Machine-learning estimates, not calculations

| crystal | space group | system | theory | remark | energy of the +2/+1 transition above the valence band top [eV] |
|---|---|---|---|---|---|
| cubic Y2O3 | Ia-3 | K_i interstitial beside gallium in place of one oxygen atom | surrogate HSE06 | shallow levels aren't counted | 2.81 |